These calculated values have been blurred a little, so none is exact

crystal  symmetry  system  theory  remark  result
4H-SiC  P63mc  P_C-H_i complex  approximate HSE06  -  location of ε(+2/0) above the valence band edge 1.32 eV
monoclinic HfO2  -  complex of a Sc_Hf substitution and scandium at a hafnium site  approximate HSE06  the host may rearrange around Sc_Hf–Sc_Hf(+2); the host may rearrange around Sc_Hf–Sc_Hf(+1)  +2/+1 level, VBM-referenced 0.05 eV